ML estimates for materials that may not exist (not simulated directly)

Calculations on a neutral antimony vacancy (V_{Sb}) in La6In5Sb (Immm) (at the Sb-rich extreme) with ML-r2SCAN yield a formation energy before relaxation of 2.91 eV.
Calculations on a neutral rubidium vacancy (V_{Rb}) in Rb7Ag36Te22 (Fm-3m) (at the Rb-rich extreme) with ML-r2SCAN+rVV10 yield a formation energy before relaxation of 2.47 eV.
Calculations on a neutral Ga vacancy in CaGa2O4 (Pnma) (Ga-rich) with ML-r2SCAN yield a formation energy before relaxation of 10.8 eV.
With ML-r2SCAN+rVV10, we obtain for a neutral manganese vacancy (V_{Mn}) in MnO (Cmcm) (at the Mn-rich extreme) a formation energy before relaxation of 3.24 eV.
Calculations on a neutral Pd vacancy in Zn6Cd9Te9PdSe6 (Pmn21) (Pd-rich) with ML-r2SCAN yield a formation energy before relaxation of 0.93 eV.
With ML-r2SCAN, we obtain for a neutral chromium vacancy (V_{Cr}) in YCrSiO5 (C2/c) (at the Cr-rich extreme) a formation energy before relaxation of 10.2 eV.
Calculations on a neutral palladium vacancy (V_{Pd}) in Pr5PdSi4 (P4/mmm) (at the Pd-rich extreme) with ML-r2SCAN yield a formation energy before relaxation of 2.01 eV.
Calculations on a neutral oxygen vacancy (V_{O}) in InTa(As2O7)2 (Pna21) (at the O-rich extreme) with ML-r2SCAN yield a formation energy before relaxation of 2.73 eV.
With ML-r2SCAN, we obtain for a neutral Sr vacancy in Sr3Al2Sn2 (Immm) (Sr-rich) a formation energy before relaxation of 2.52 eV.
Calculations on a neutral silicon vacancy (V_{Si}) in CaScSi (I4/mmm) (at the Si-rich extreme) with ML-r2SCAN yield a formation energy before relaxation of 2.99 eV.
Calculations on a neutral actinium vacancy (V_{Ac}) in Ac2In4S9 (P21/m) (at the Ac-rich extreme) with ML-r2SCAN+rVV10 yield a formation energy before relaxation of 10.0 eV.
With ML-r2SCAN, we obtain for a neutral cobalt vacancy (V_{Co}) in Ta3Co (Pm-3n) (at the Co-rich extreme) a formation energy before relaxation of 3.57 eV.
With ML-r2SCAN, we obtain for a neutral titanium vacancy (V_{Ti}) in Fe4Ti3O12 (Pc) (at the Ti-rich extreme) a formation energy before relaxation of 15.0 eV.
With ML-r2SCAN, we obtain for a neutral iron vacancy (V_{Fe}) in HfFeN3 (P-1) (at the Fe-rich extreme) a formation energy before relaxation of 2.63 eV.
With ML-r2SCAN+rVV10, we obtain for a neutral selenium vacancy (V_{Se}) in CdZn3Se4 (P-4m2) (at the Se-rich extreme) a formation energy before relaxation of 4.14 eV.
With ML-r2SCAN, we obtain for a neutral Sr vacancy in Sr3Pt2Ga2 (Pbcm) (Sr-rich) a formation energy before relaxation of 2.45 eV.